BaNiSbS3 in P2_12_12_1, no. 19, Ba on the Ni site (Ba_Ni)
functional: ML-r²SCAN with HSE06 band edges
remark: further charges may be stable
transition level above valence band (0/-1): 1.42 eV

CaBe3SiN4 in I4_1/a, no. 88, Li substitutional on Ca (Li_Ca)
functional: ML-r²SCAN with HSE06 band edges
remark: further charges may be stable
transition level above valence band (0/-1): 0.65 eV